Estimated by a model fitted to DFT

Task: estimate the ML-estimated r²SCAN+rVV10 result for Ca(111) in contact with Li-terminated γ-LiAlO2-type LiAlO2(101) (remark: this method failed a lab check: a work of adhesion's change between two substrates).
Answer: ideal work of separation (W_sep) 0.72 J m⁻²

Q: What does ML-estimated r²SCAN+rVV10 give for TiGe2(001) on top of BaH2(100) (remark: this method failed a lab check: work of separation)?
A: The separation work is 1.46 J m⁻².

Q: What does ML-estimated r²SCAN+rVV10 give for Pm-3m ScPt3(100) on P63mc BeO(11-20) (remark: this method failed a lab check: work of separation)?
A: The separation work is 1 J m⁻².

Q: What does ML-estimated r²SCAN+rVV10 give for Pm-3n V3Si(100) on P-1 HfZrO4(001) [baddeleyite (001)] (remark: this method failed a lab check: work of separation)?
A: The separation work is 2.22 J m⁻².

Q: What does ML-estimated r²SCAN+rVV10 give for Pt2Si3(0001) on top of Ca(111)?
A: The separation work is 2.77 J m⁻².

Q: What does ML-estimated r²SCAN+rVV10 give for Nb3Si(100) on top of WO3(001) (remark: this method failed a lab check: work of separation)?
A: The separation work is 2.57 J m⁻².

Q: What does ML-estimated r²SCAN+rVV10 give for Cu(111) on top of Ca3SiO(001) (remark: this method failed a lab check: work of separation)?
A: The separation work is 1.43 J m⁻².

Q: What does ML-estimated r²SCAN+rVV10 give for CoSi(111) on top of HoHg(111)?
A: The separation work is 3.28 J m⁻².

Q: What does ML-estimated r²SCAN+rVV10 give for CuAu(001) on top of Ar(110) (remark: this method failed a lab check: work of separation)?
A: The separation work is 0.2 J m⁻².

Q: What does ML-estimated r²SCAN+rVV10 give for RbTmO2(0001) on top of Ba2BiSbO6(0001)?
A: The separation work is 0.69 J m⁻².

Task: estimate the ML-estimated r²SCAN+rVV10 result for BaHBr(001) on top of BaTiF6(10-10).
Answer: separation work 0.26 J m⁻²

Task: estimate the ML-estimated r²SCAN+rVV10 result for NdZn(110) on top of Nb5Se4(110).
Answer: separation work 1.64 J m⁻²